Pd₈In₂As (space group #123) by ML-r2SCAN => interband ε2 at 0.75 eV 42